ML estimates for real and hypothetical materials (not calculations).

With ML-r²SCAN, we obtain for LaY7Ni12Ge7Pt7 (R-3m) a real permittivity ε′ at 633 nm of -2.6. Calculations on Sr3CaRu2O9 (P2_1/c) with ML-r²SCAN yield a m*_h,∥c of 7.1 m_0. Calculations on Y9Al10Co2Ni3Mo (Amm2) with ML-r²SCAN yield a largest spin magnetic moment in an atom-centered sphere of 1.11 μB. Calculations on BaSrLaInO5 (P-3m1) with ML-r²SCAN yield a m_e* (DOS) of 0.48 m_0. Calculations on Ba4Cu20SiGe3Pd6 (C2/m) with ML-r²SCAN yield a reflectance at the dip of 49.0 %. With ML-r2SCAN+U, we obtain for TaVO4 (C2/m) (at 300 K) a heat-capacity-weighted relative anharmonic linewidth (% of phonon frequency) of 1.36. Calculations on K2NaNiF6 (I4/mmm) with ML-HSE yield an electronic contribution to the polarizability of 9.4 Å³ per formula unit. Calculations on Ga2GeBrCl (P3m1) with ML-r2SCAN+rVV10 yield a m_h* (ab plane) of 0.56 m_0. With ML-r2SCAN with spin–orbit coupling, we obtain for Ca3Sb2 (calcium antimonide) (I-42d) a r²SCAN energy gap with spin-orbit interaction of 1.22 eV. Calculations on Ba2V6Ga9Cu2 (Immm) with ML-r²SCAN yield a maximum ρλ over the transport axes of 93 ×10⁻¹⁶ Ω m². Calculations on La2Nd6Zn9In3Pd13 (P2/m) with ML-r²SCAN yield an imaginary part of the interband dielectric function at 5 eV of 6.71. Calculations on Ba2MgS3 (Pnma) (at 300 K) with ML-r2SCAN+rVV10 yield a thermal-conductivity-weighted median phonon lifetime of 15.0 ps.